Machine-learning estimates, not calculations

Crystal  Method  Remark  Work of separation [J/m²]
film of Ta(110) on K3OI(110)  ML-r²SCAN+rVV10  this method failed a lab check: work of separation  0.33
film of NiSb2(101) on Te(10-10)  ML-r²SCAN+rVV10  this method failed a lab check: work of separation  0.57
film of TaC(100) on Mo3B2(100)  ML-r²SCAN+rVV10  -  4.23
Sb(0001) on top of rock salt-type ZrC(001)  ML-r²SCAN+rVV10  this method has passed no lab check, and failed one on pairs that react  0.77
Sb(0001) on top of C40-type VSi2(0001)  ML-r²SCAN+rVV10  this method has passed no lab check, and failed one on pairs that react  1.25
P42/mnm ZnF2(101) on I-42m Cu2HgSiTe4(110)  ML-r²SCAN+rVV10  -  0.39
film of ScS(100) on NbO(100)  ML-r²SCAN+rVV10  -  1.69
film of Bi4Se3(0001) on Re(0001)  ML-r²SCAN+rVV10  -  1.97
film of SrMg(100) on HfGe2(010)  ML-r²SCAN+rVV10  -  2.04
P4/mmm MnPt(101) on Fd-3m Si(100)  ML-r²SCAN+rVV10  this method failed a lab check: work of separation  2.82
film of Ca4Bi2O(001) on CaS(100)  ML-r²SCAN+rVV10  -  0.48
Fm-3m LaSb(100) on P-3m1 Rb2PtC2(10-10)  ML-r²SCAN+rVV10  this method failed a lab check: work of separation  0.26
film of InP(110) on As2Se3(010)  ML-r²SCAN+rVV10  -  0.39
film of LaInO3(001) on InS(100)  ML-r²SCAN+rVV10  -  0.73
film of InSe(0001) [P63/mmc] on cubic ZrO2(111)  ML-r²SCAN+rVV10  -  0.27
film of Nb(110) on Nb4N5(100)  ML-r²SCAN+rVV10  -  3.8
film of Zr3AlN(021) on Re(10-10)  ML-r²SCAN+rVV10  -  4.65
film of Al(111) on PbF2(111)  ML-r²SCAN+rVV10  this method failed a lab check: work of separation  0.8
film of MoB(001) on β-W(100)  ML-r²SCAN+rVV10  -  6.16
P63/mcm Hf5Si3(0001) on F-43m AlP(111)A  ML-r²SCAN+rVV10  this method failed a lab check: work of separation  2.94
Au(111) on LaInO3(010) (orthorhombic perovskite structure)  ML-r²SCAN+rVV10  this method failed a lab check: a work of adhesion's change between two substrates  1.47
film of V2AlC(0001) on GeSe(100)  ML-r²SCAN+rVV10  this method failed a lab check: work of separation  2.86
film of Pd7Se2(10-1) on Pt2B(0001)  ML-r²SCAN+rVV10  -  2.99
film of Nb3Au(110) on BiO2(111)  ML-r²SCAN+rVV10  this method failed a lab check: work of separation  6.82